Rough figures, taken from calculations and perturbed at random.

The predicted pair binding energy for Al_Zr[-] + Sr_Zr[0] ⇌ (Al_Zr–Sr_Zr)[-] (positive = bound) for Al on Zr's site next to Sr on Zr's site in monoclinic ZrO2 (P21/c) (remark: the host may rearrange around Al_Zr–Sr_Zr(-1); the host may rearrange around Sr_Zr(0)), using approximate DFT-HSE06, is 1.4 eV.
Turning to the complex formed by substitutional silicon on the zinc site and substitutional silver on the zinc site (Si_Zn–Ag_Zn) in wurtzite ZnO, the approximate PBE0 pair binding energy for Ag_Zn[-] + Si_Zn[2+] ⇌ (Ag_Zn–Si_Zn)[+] (positive = bound) amounts to 1.10 eV.
The entry for the complex formed by a carbon interstitial defect and a zinc substitutional (C_i–Zn_Si) in diamond cubic Si (remark: Zn_Si–C_i(0) can rearrange into a lower defect; Zn_Si–C_i(0) has rearranged away from the named sites; the host may rearrange around Zn_Si–C_i(0); Zn_Si–C_i can rearrange into a lower defect) records the approximate DFT-HSE06 pair binding energy for Zn_Si[-] + C_i[+] ⇌ (Zn_Si–C_i)[0] (positive = bound) as 1.6 eV.
Question: For the complex formed by an oxygen-site vacancy and substitutional fluorine on the oxygen site (V_O–F_O) in monoclinic ZrO2, what is the pair binding energy for n-type limit, E_F = E_c (positive = bound) in approximate DFT-HSE06? Answer: about 0.4 eV.
With approximate DFT-HSE06, the pair binding energy for Ba_Hf[0] + S_O[2+] ⇌ (Ba_Hf–S_O)[2+] (positive = bound) for the complex formed by substitutional sulfur on the oxygen site and substitutional barium on the hafnium site (S_O–Ba_Hf) in monoclinic HfO2 (P2_1/c) (remark: the host may rearrange around Ba_Hf(0)) is 3.50 eV.
Here the pair binding energy for Sc_Hf[-] + Sr_Hf[0] ⇌ (Sc_Hf–Sr_Hf)[-] (positive = bound) for the complex formed by substitutional strontium on the hafnium site and substitutional scandium on the hafnium site (Sr_Hf–Sc_Hf) in monoclinic HfO2 (remark: the host may rearrange around Sc_Hf–Sr_Hf(-1); the host may rearrange around Sr_Hf(0)) is given by approximate PBE0 as about 0.57 eV.
